Rough figures, taken from calculations and perturbed at random.

As for W2B on InGaP2(001) (remark: this method failed its lab check), the hole barrier height with approximate r2SCAN with HSE06 band edges comes out at 1.10 eV.
The table lists the approximate r2SCAN meta-GGA upper-bound estimate of the three-dimensional migration energy barrier for N migration by the interstitial mechanism in YF3 (Pnma, orthorhombic, charge -3) (remark: r2SCAN's barrier changed by +0.31 eV from the smaller supercell to the larger, so it may not be converged in the cell's size) as about 1.7 eV.
Evaluating the lowest energy found at a separation of 4.34 Å relative to the nearest-neighbor pair (charge state -2) for a boron–nitrogen defect pair (B<sub>Si</sub>–N<sub>O</sub>) in HfSiO<sub>4</sub> (hafnium silicate) (I4<sub>1</sub>/amd, No. 141) with approximate r2SCAN meta-GGA gives about -0.22 eV.
System: a hexagonal CaIn<sub>2</sub>P<sub>2</sub>(10-10)/tetragonal AlInAs<sub>2</sub>(100) [zincblende (110)] heterostructure; functional: approximate r2SCAN+rVV10 with HSE06 band edges; valence band lineup (film measured from the substrate): 1.23 eV.
